Estimates only: a machine-learned model predicted what each named method would give, and no value below is a calculation or measurement. Some random noise has been added.

ML-predicted r2SCAN puts the segregation energy per dopant atom for the amorphous TiO2/Ge(001) heterointerface hosting a single Se atom replacing Ge (remark: an idealized interface; a learned potential made the glass) at -1.6 eV.
Entry for substitutional Sn at the interface of Si(001) with an overlayer of Li (remark: an idealized interface): ML-predicted r2SCAN segregation energy (best interface site versus semiconductor bulk, negative values favour pile-up) = about -1.4 eV.
For a system consisting of substitutional Zn at the Ta2Si/Si(001) interface (remark: an idealized interface), the ML-predicted r2SCAN segregation energy (dopant energy at the best interface site minus that inside the semiconductor) is -1.67 eV.
If ML-predicted r2SCAN is used for the N_Si substitutional defect at the interface of ZrNi3 on Si(001) (remark: an idealized interface), the resulting segregation energy (energy change on moving the dopant from inside the semiconductor to its most stable interface site) is -3.0 eV.
If you need the segregation energy (minimum dopant energy over interface sites minus its energy within the semiconductor) for Mo at an interstitial site at the interface of Si(110) with an overlayer of Pt2Si (remark: an idealized interface), ML-predicted r2SCAN gives -1.6 eV.
ML-predicted r2SCAN predicts the segregation energy (minimum dopant energy over interface sites minus its energy within the semiconductor) for Ag at an interstitial site at the interface between amorphous Sc0.8Y0.2O1.5 and Si(001) (remark: an idealized interface; a learned potential made the glass) to be about -0.9 eV.
